# ML estimates for materials that may not exist (not calculations)

Ge2SiAs3 (C2/m), Se on As's site
functional: ML-HSE06
remark: further charges may be stable
(0/+) level relative to the valence band maximum: 1.1 eV

Sc2AlMoO6 (R3)
functional: ML-r2SCAN+U+rVV10
shear modulus of elasticity: 90 GPa

amorphous Sn49Ga31In20 oxide
functional: ML-r2SCAN+rVV10
remark: a learned potential made the glass
formation energy per atom: -1.8 eV/atom

melt-quenched amorphous scandium lanthanum oxide (La/(Sc+La) = 0.21)
functional: ML-r2SCAN with HSE06's shift
remark: a learned potential made the glass; this method failed a lab check
predicted optical band gap (Tauc): 5.3 eV

RhTe(10-11) (P6_3/mmc) on an AgTaF6(001) (P4_2/mcm) substrate
functional: ML-r2SCAN+rVV10
remark: this method failed a lab check
work of separation per unit area: 0.5 J m⁻²

Ba2Si2GeSe8 (Pm), absolute temperature 300 K
functional: ML-r2SCAN+rVV10
isotope-pure lattice thermal conductivity (LTC): 0.6 W/(m·K)

AgRhF4 (P2_1/c)
functional: ML-r2SCAN
remark: without LO-TO splitting
maximum zone-center phonon frequency (no LO-TO splitting): 557 cm⁻¹

Lu2CoCO2 (P63/mmc), (10-10) surface
functional: ML-r2SCAN
E_surf: 1.3 J m⁻²

CaF2 (Pnma), F self-interstitial
functional: ML-HSE06
remark: further charges may be stable
(-/0) level relative to the valence band maximum: 2.5 eV

Fm-3m PtSn2(110) on F-43m GaAs(100)
functional: ML-r2SCAN+rVV10 with HSE06 band edges
remark: this method failed a lab check
n-type Schottky barrier: 0.9 eV

Sr6Si7BiIr8 (Fmm2)
functional: ML-r2SCAN
predicted band gap: 0.0 eV

Sr2RhAgC (P4/mmm), (110) surface
functional: ML-r2SCAN
work function: 2.5 eV

a-Co–Nb–Al–Si (50 at.% Co, 23 at.% Nb, 8 at.% Al and 19 at.% Si)
functional: ML-r2SCAN
remark: a learned potential made the glass
formation energy per atom: -0.2 eV/atom

LiErTi2O6 (Pmn2_1)
functional: ML-r2SCAN
optical dielectric constant: 5.4

Ca3O(OH)2I2(0 0 1) (C2/m), from the bulk band edges
functional: ML-r2SCAN
ionization potential (IP): 6.6 eV

BaNbO2(AsO4) (P3), temperature: 300
functional: ML-r2SCAN
lattice contribution to the thermal conductivity at 300 K (directional average, single isotope per element, r2SCAN + BTE): 2.2 W/(m·K)

MoO2Br2 (Cm)
functional: ML-HSE06
optical dielectric constant: 4.7

Y4B3 (P-31m), (0001) surface
functional: ML-r2SCAN
work function: 3.6 eV

amorphous As6In11Mg9Se74
functional: ML-r2SCAN with HSE06's shift
remark: a learned potential made the glass; this method failed a lab check
predicted optical band gap (Tauc): 1.5 eV

MoNi4 in contact with SiGe(001)
functional: ML-r2SCAN with HSE06 band edges
remark: this method failed a lab check
n-type Schottky barrier: 0.7 eV

Ba2BiInTe5 (Cmc21)
functional: ML-r2SCAN+rVV10
conduction-band effective mass: 0.24 m₀

amorphous Al58B29Ca13 oxide
functional: ML-r2SCAN with HSE06's shift
remark: a learned potential made the glass; this method failed a lab check
predicted optical band gap (Tauc): 6.2 eV

Ni3Al in contact with InAlAs2(001)
functional: ML-r2SCAN with HSE06 band edges
remark: this method failed a lab check
n-type Schottky barrier: 0.6 eV

C8H6Mn2O6S3 (P2_1/m), paired H-on-Mn and Mn-on-H antisites, charge: 0
functional: ML-r2SCAN
formation energy of a close antisite pair: 1.4 eV